Al(111) on V-ended V3Si(001) (A15 structure) | ML-r²SCAN+rVV10 (remark: this method failed a lab check) | contact angle 0 degrees